Estimates, from a fitted model

# ML-estimated thermal conductivity κ [W/(cm K)]; ML-estimated hardness [GPa]
Zn5K2P4: 0.0248, 3.5
Sr0.98Ca0.02FPbBiS3: 0.0084, 1.2
AgYb3Li3K3S8: 0.0154, 2.3
Si0.02Ga0.98: 0.411, 2.7
SnAg2BaTe4: 0.00480, 1.2
W2Zn3Cs4Br18: 0.0061, 1.0
Mg2Al2Te5: 0.0204, 1.8
CoSi4: 0.231, 10
ScYbO3: 0.0431, 11
Ta4BiK9S16: 0.0071, 1.3
Hg2GeS4 (Pnma): 0.0079, 1.4
Hf0.4Ti0.6Se2: 0.0284, 1.5
Li17Ge4: 0.0323, 2.2
PbBiCaO3F: 0.0124, 2.9
EuPr1.7Ce0.3S4: 0.0110, 2.8
Ir0.603Cr0.067S2: 0.075, 7.6